Machine-learning estimates, not calculations

At the ML-HSE06 hybrid DFT level, a Mg–Cu defect pair (Mg_Si–Cu_i) in 4H-SiC (remark: shallow levels aren't counted) shows a transition level above valence band (0/-1) of 0.77 eV.
According to ML-estimated HSE06 hybrid DFT, a F–H defect pair (F_i–H_i) in HfO2 (space group No. 29) has a binding energy (positive if they attract) (Fermi level at the host's own trapped hole's level) of -0.17 eV.
At the estimated HSE06 hybrid DFT level, a Cr–H defect pair (Cr_i–H_i) in diamond cubic Si (space group No. 227) shows a binding energy (positive if they attract) (Cr_i(+1) + H_i(0) → Cr_i–H_i(+1)) of 1.21 eV.
According to ML-estimated HSE06 hybrid DFT, a P–Ni defect pair (P_C–Ni_i) in cubic diamond (C) has a binding energy (positive if they attract) (P_C(+1) + Ni_i(-1) → P_C–Ni_i(0)) of 1.84 eV.
According to ML-r2SCAN meta-GGA, Pt hopping between interstitial positions in tetragonal ZrO2 (q = +2) has a migration barrier of 1.94 eV.
According to ML-HSE06 hybrid DFT, a Cu–Ge defect pair (Cu_Zr–Ge_Hf) in ordered Hf0.5Zr0.5O2 (space group No. 7) (ordered mixed crystal) has a binding energy (positive if they attract) (Fermi level at the conduction band's bottom) of -0.35 eV.
At the ML-r2SCAN meta-GGA level, diffusion of Al-site Nb via Al vacancies in θ-Al2O3 (q = -1) shows a migration barrier of 3.01 eV.
According to estimated HSE06 hybrid DFT, Be on Si's site next to K on Si's site in alpha-quartz SiO2 (space group P3221) (remark: shallow levels aren't counted) has a transition level above valence band (+2/+1) of 0.04 eV.